Calculated results with some random noise added

Formula & Symmetry & Case & Method & Remark & Result \\
\hline
baddeleyite (ZrO$_2$) & - & (La$_\text{Zr}$–C$_\text{O}$) defect complex & approximate hybrid DFT (HSE06) & - & (3+/0) level's depth below the conduction band minimum 1.92 eV \\
C & Fd-3m & (O$_\text{C}$–N$_\text{C}$) defect complex & approximate hybrid DFT (HSE06) & - & pairing energy ((N$_\text{C}$–O$_\text{C}$)[0] formed from N$_\text{C}$[0] + O$_\text{C}$[0], positive if bound) 4.53 eV \\
h-BN & - & (Mg$_\text{B}$–B$_\text{N}$) defect complex & approximate hybrid DFT (HSE06) & - & (+/0) level relative to the valence band maximum 2.83 eV \\
ferroelectric orthorhombic HfO$_2$ & - & (Va$_\text{O}$–Al$_\text{Hf}$) defect complex & approximate hybrid DFT (HSE06) & - & (−/3−) level relative to the valence band maximum 5.74 eV \\
B4 ZnO & - & (S$_\text{O}$–Ga$_\text{Zn}$) defect complex & approximate hybrid DFT (HSE06) & - & pairing energy (E$_F$ at midgap, positive if bound) -0.37 eV \\
bixbyite In$_2$O$_3$ & Ia-3 & (Mg$_\text{In}$–Mg$_\text{In}$) defect complex & approximate hybrid DFT (HSE06) & - & pairing energy (neutral pair from neutral constituents, positive if bound) 1.25 eV \\
hexagonal La$_2$O$_3$ & - & (Va$_\text{La}$–Zr$_\text{La}$) defect complex & approximate hybrid DFT (HSE06) & the host may rearrange around Zr_La–v_La(-4); Zr_La–v_La(-4) may not be converged & pairing energy (E$_F$ at the CBM, positive if bound) 0.26 eV \\
4H-SiC & P63mc & Mg on Si's site next to a vacancy of Si & approximate hybrid DFT (HSE06) & Mg_Si–v_Si can rearrange into a lower defect; v_Si can rearrange into a lower defect & pairing energy ((Mg$_\text{Si}$–Va$_\text{Si}$)[+] formed from Mg$_\text{Si}$[+] + Va$_\text{Si}$[0], positive if bound) 1.2 eV \\
quartz (SiO$_2$) & P3$_2$21 & (Va$_\text{O}$–P$_\text{Si}$) defect complex & approximate hybrid DFT (HSE06) & P_Si–v_O(+3) may not be converged & pairing energy ((P$_\text{Si}$–Va$_\text{O}$)[3+] formed from P$_\text{Si}$[+] + Va$_\text{O}$[2+], positive if bound) -2.85 eV \\
ZrSiO$_4$ & I4$_1$/amd & (H$_\text{i}$–Va$_\text{O}$) defect complex & approximate hybrid DFT (HSE06) & - & (−/2−) level relative to the valence band maximum 5.08 eV \\
zinc-blende InP & - & (Va$_\text{P}$–C$_\text{P}$) defect complex & approximate hybrid DFT (HSE06) & - & (2+/0) level's depth below the conduction band minimum 1.02 eV \\
sphalerite ZnSe & - & (In$_\text{Zn}$–Cl$_\text{Se}$) defect complex & approximate hybrid DFT (HSE06) & - & pairing energy (neutral pair from neutral constituents, positive if bound) 1.03 eV \\
2H-MoS2 & P63/mmc & W on Mo's site next to a vacancy of Mo & approximate hybrid DFT (HSE06) & - & pairing energy ((W$_\text{Mo}$–Va$_\text{Mo}$)[2−] formed from W$_\text{Mo}$[0] + Va$_\text{Mo}$[2−], positive if bound) -0.01 eV \\
HfSiO4 & I41/amd & La on Hf's site next to Y on Hf's site & approximate hybrid DFT (HSE06) & - & pairing energy ((La$_\text{Hf}$–Y$_\text{Hf}$)[−] formed from La$_\text{Hf}$[0] + Y$_\text{Hf}$[−], positive if bound) 0.04 eV \\
ZnGaInO$_4$ & P2/m & (F$_\text{i}$–F$_\text{i}$) defect complex, long-range-ordered alloy & approximate hybrid DFT (HSE06) & F_i can rearrange into a lower defect & pairing energy (neutral pair from neutral constituents, positive if bound) 2.97 eV \\
rutile TiO$_2$ & - & Va$_\text{O}$ defect & approximate hybrid DFT (HSE06) & sensitive to the host's soft mode & donor ionization energy (+/0) 0.52 eV \\
β-Ga2O3 & C2/m & vacancy of Ga next to interstitial H & approximate hybrid DFT (HSE06) & v_Ga–H_i(+2) can rearrange into a lower defect; the host may rearrange around v_Ga–H_i(+2); the host may rearrange around v_Ga–H_i(+1); v_Ga–H_i can rearrange into a lower defect & (2+/+) level relative to the valence band maximum 0.83 eV \\
WSe$_2$ & P6$_3$/mmc & migration of the Cl$_\text{Se}$–Va$_\text{Se}$ pair, bulk 2H, charge state +1 & approximate hybrid DFT (HSE06) & - & migration energy in the (0 0 1) plane 3.22 eV \\
ZnTe & F-43m & Cl migration by the interstitial mechanism, zinc-blende, charge -1 & approximate hybrid DFT (HSE06) & - & 3D migration barrier 1.28 eV \\
Cu$_2$O & Pn-3m & (Mg$_\text{Cu}$–Cl$_\text{O}$) defect complex & approximate hybrid DFT (HSE06) & Cl_O–Mg_Cu can rearrange into a lower defect & (2+/+) level relative to the valence band maximum 0.91 eV \\
zinc-blende SiGe & F-43m & (Sb$_\text{Si}$–As$_\text{Si}$) defect complex, long-range-ordered alloy & approximate hybrid DFT (HSE06) & - & pairing energy ((As$_\text{Si}$–Sb$_\text{Si}$)[2+] formed from As$_\text{Si}$[+] + Sb$_\text{Si}$[+], positive if bound) -0.15 eV \\
Nb & Im-3m & Ga migration by the vacancy mechanism, bcc, on Nb's site, paired with a vacancy of Nb & approximate DFT (r2SCAN) & - & 3D migration barrier 1.18 eV \\
zinc-blende CdTe & F-43m & (In$_\text{Cd}$–As$_\text{Te}$) defect complex & approximate hybrid DFT (HSE06) & - & pairing energy (E$_F$ at the CBM, positive if bound) 0.39 eV \\
zinc-blende AlAs & F-43m & (Te$_\text{As}$–Si$_\text{Al}$) defect complex & approximate hybrid DFT (HSE06) & - & pairing energy ((Si$_\text{Al}$–Te$_\text{As}$)[2+] formed from Si$_\text{Al}$[+] + Te$_\text{As}$[+], positive if bound) -0.83 eV \\
Al$_2$O$_3$ & C2/m & Mo diffusing interstitially, θ-phase, charge state +2, unpaired electrons: 2 & approximate DFT (r2SCAN) & - & migration barrier E$_m$ in the [0 1 0] direction 0.8 eV \\
Al & Fm-3m & migration of the Nb$_\text{Al}$–Va$_\text{Al}$ pair, fcc & approximate DFT (r2SCAN) & - & 3D migration barrier 1.7 eV \\
NiSi$_2$ & Fm-3m & migration of the Ru$_\text{Ni}$–Va$_\text{Ni}$ pair, fluorite-type & approximate DFT (r2SCAN) & The final single points moved r2SCAN's barrier by +0.33 eV, so it depends on the k-points, or on which electronic state a run finds; In r2SCAN the search met a form with two or more host atoms on other elements' sites, 2.3 eV under the path's top; The r2SCAN search in 96 sites also met a path whose top is at only about 3.0 eV & 3D migration barrier 4.39 eV \\
zinc-blende GaP & F-43m & (H$_\text{i}$–Te$_\text{P}$) defect complex & approximate hybrid DFT (HSE06) & - & pairing energy ((Te$_\text{P}$–H$_\text{i}$)[0] formed from Te$_\text{P}$[+] + H$_\text{i}$[−], positive if bound) 0.72 eV \\
cubic Y$_2$O$_3$ & - & (Zr$_\text{Y}$–Si$_\text{Y}$) defect complex & approximate hybrid DFT (HSE06) & - & (−/2−) level's depth below the conduction band minimum 0.49 eV \\
GaAs & F-43m & migration of the Si$_\text{Ga}$–Va$_\text{Ga}$ pair, zinc-blende, charge state -2 & approximate DFT (r2SCAN) & - & 3D migration barrier 3.01 eV \\
wurtzite AlN & P63mc & C on N's site next to Y on Al's site & approximate hybrid DFT (HSE06) & - & pairing energy ((C$_\text{N}$–Y$_\text{Al}$)[−] formed from C$_\text{N}$[−] + Y$_\text{Al}$[0], positive if bound) -0.46 eV \\
rutile GeO$_2$ & - & (Va$_\text{O}$–Si$_\text{Ge}$) defect complex & approximate hybrid DFT (HSE06) & - & (2+/0) level's depth below the conduction band minimum 1.08 eV \\